ML-r2SCAN gives the (211) surface of ZnAlGeN3 (I-42d) an ionization energy of 5.4 eV.
ML-r2SCAN gives a (10-1) slab of Na₂PdWO₆ (#14) an ionization energy of 6.2 eV.
ML-r2SCAN gives a (0001) slab of CsLa₂SbO₆ (#148) an ionization energy of 3.9 eV.
ML-r²SCAN+rVV10 gives a (001) slab of InAl₃Sb₄ (#25) an ionization energy of 5.0 eV.
ML-r2SCAN gives a (0001) slab of Be₂₇PoS₂₆ (#156) an ionization energy of 5.3 eV.
ML-r²SCAN+rVV10 gives a (001) slab of InAlSb₂ (#115) an ionization energy of 4.8 eV.
ML-r2SCAN predicts that a (10-11) slab of Sr₂Ca₄N₃Cl₃ (#164) has an ionization energy of 3.2 eV.
ML-r2SCAN gives a (100) slab of AgAlS₂ (#14) an ionization energy of 6.1 eV.
ML-r²SCAN+rVV10 gives a (001) slab of Na₂TiO₃(OCu) (#4) an ionization energy of 3.6 eV.
ML-r2SCAN gives a (010) slab of SbCu₂O₃F₃ (#13) an ionization energy of 7.5 eV.
ML-r2SCAN gives a (210) slab of K₂Nd₂V₂ZnO₁₀ (#136) (remark: 4f levels left out) an ionization energy of 5.4 eV.
ML-r2SCAN predicts that a (0001) slab of GeSi (#166) has an ionization energy of 4.9 eV.
ML-r2SCAN predicts that a (010) slab of Sr₂AlSbO₅ (#7) has an ionization energy of 5.0 eV.
ML-r2SCAN gives a (010) slab of CaIn₂O₄ (#2) an ionization energy of 5.6 eV.
ML-r2SCAN gives a (11-2) slab of CsGeSe₂ (#12) an ionization energy of 4.6 eV.
ML-r2SCAN gives a (31-1) slab of Sr₆Pb₂O (#14) an ionization energy of 2.3 eV.